All results below come from a machine-learned surrogate that estimates what the named method would give; none is a calculation or measurement. Some random noise has been added.

In the ML-predicted HSE06 description of ML WS2 containing an added vanadium atom on top of the layer and antimony occupying one S site as nearest neighbours, the neutral-state binding energy is 1.6 eV.
Property: E$_{bind}$ for neutral defects (energy released on pairing); system: the C–Cr complex (C$_{\mathrm{N}}$–Cr$_{\mathrm{i}}$) in hexagonal boron nitride; ML-predicted HSE06 value: 4.16 eV.
What does ML-predicted HSE06 give for the defect-pair binding energy (all species neutral, positive for attraction) of ML MoTe2 containing selenium substituting for Mo and one oxygen atom adsorbed on the sheet as nearest neighbours? 0.40 eV.
ML-predicted HSE06 puts the interstitial detachment energy (cost of moving the added interstitial far from the cluster, all species neutral) for one nickel atom in an interstitial position trapped by a dopant-vacancy complex of composition C2V in Ge at about 3.1 eV.
The binding energy (positive if they attract) (between neutral defects) that ML-predicted HSE06 assigns to a complex of Li at an interstitial site and a substitutional Cd dopant in silicon-I is about 1.8 eV.
